Machine-learning estimates, not calculations

zinc-blende GaAs, nearest-neighbor pair of Zr in place of one Ga atom and As on the Ga site by ML-HSE06 (remark: shallow levels aren't counted) → E(+2/+1) − E_VBM 0.43 eV
o-HfO2 (Pca21), 1NN complex of a single In atom replacing Hf with the La_Hf substitutional defect by estimated HSE06 → binding energy (positive if they attract) (Fermi level at mid-gap) -0.09 eV
zincite (ZnO), Sr on Zn's site next to Sr on Zn's site by ML-predicted HSE06 → neutral-state association energy -0.1 eV
silicon, Au_Si-Sn_Si complex by surrogate HSE06 → binding energy (positive if they attract) (Au_Si(+1) + Sn_Si(0) → Au_Si–Sn_Si(+1)) 0.29 eV
β-Ga2O3, nearest-neighbour configuration of substitutional Fe on the Ga site and one Si atom in place of a host Ga atom by ML-estimated HSE06 → binding energy with pair and constituents neutral 0.86 eV
theta-Al2O3, vacant Al site adjacent to a single Al vacancy by ML-HSE06 → complex binding energy for total charge -5 -1.39 eV
GaP (F-43m), substitutional W on the Ga sublattice diffusing with a Ga vacancy, q = 0, zinc-blende by estimated HSE06 → kinetic barrier to long-range diffusion 2.51 eV
Pt, interstitial F atom, fcc by surrogate r2SCAN → migration barrier 0.97 eV
hafnon, HfSiO4, Mo on Hf's site next to W on Si's site by ML-estimated HSE06 → association energy for Mo_Hf(0) + W_Si(0) → Mo_Hf–W_Si(0) 0.59 eV
4H-SiC (P63mc), nearest-neighbor pair of interstitial sodium and a chromium atom at an interstitial site by estimated HSE06 → binding energy for all-neutral constituents 1.15 eV
Hf0.5Zr0.5O2 in hafnia's polar orthorhombic form, with Hf and Zr in alternate (001) planes, substitutional magnesium on the hafnium sublattice paired with selenium at an oxygen site by ML-estimated HSE06 (remark: shallow levels aren't counted) → transition level above valence band (+4/+2) 1.44 eV
bixbyite In2O3 (Ia-3), W_In-C_i complex by ML-estimated HSE06 (remark: shallow levels aren't counted) → thermodynamic charge transition level (+2/+1) from the valence band 2.44 eV